Compound & Space group & Case & Theory & Remark & Result \\
\hline
FrTlTiO3 & Cmcm & - & ML-DFT (r2SCAN) & - & energy of formation -2.28 eV per atom \\
CoBi4 & Ia-3d & (100) surface & ML-r2SCAN+rVV10 & - & work function 4.06 eV \\
CaCo5 & P6/mmm & (21-31) facet & ML-DFT (r2SCAN) & - & surface energy 1.79 J/m² \\
Ba6AuP2 & C2/m & - & ML-r2SCAN, quasi-harmonic to first order & - & mean linear thermal expansion at 300 K by r2SCAN 16.3 10⁻⁶/K \\
InGaAs (In fraction 0.5625)/AlAsSb (Sb fraction 0.875), strained to GaSb (001) & - & - & ML-HSE06 + spin-orbit coupling & this method failed a lab check & hole barrier from the first layer into the second 0.04 eV \\
GaSn2C & I-42d & neutral missing gallium atom, Ga-rich & ML-r2SCAN+rVV10 & - & defect formation energy 1.00 eV \\
Ti4SnP2Se & P-6m2 & - & ML-DFT (r2SCAN) & - & plasma frequency 3.01 eV \\
antimonene monolayer in contact with Ir(100) & - & - & ML-r2SCAN+rVV10 with HSE06 band edges & this method failed a lab check & electron barrier 1.00 eV \\